Output of a DFT surrogate for possibly hypothetical materials.

When monolayer ZrNCl on Ru(10-10) is calculated with ML-r²SCAN+rVV10, the unrelaxed work of separation is 0.59 J/m².
We ran ML-GW (G0W0 from r²SCAN) on AuZnF₅ [P-1] and found that its predicted band gap is 5.12 eV.